At the ML-r2SCAN meta-GGA level, Nb4CuNi3C8 (P31c) shows an average linear thermal expansivity at T = 300 K of 6.9 ×10⁻⁶ K⁻¹.